Surrogate-model predictions

crystal	symmetry	system	theory	result
polar orthorhombic HfO2	Pca2_1, No. 29	(N_O–Re_Hf) defect complex	ML-predicted hybrid DFT (HSE06)	pairing energy (N_O (q = -1) + Re_Hf (q = 0) → (N_O-Re_Hf) (q = -1), energy cost of separating the pair) 0.31 eV
alpha-Al2O3	R-3c	C on Al's site next to Sc on Al's site	ML-hybrid DFT (HSE06)	pairing energy (neutral defects, energy cost of separating the pair) 0.61 eV
β-Ga2O3	C2/m, No. 12	(Ca_Ga–V_O) defect complex	ML-hybrid DFT (HSE06)	pairing energy (neutral defects, energy cost of separating the pair) 2.38 eV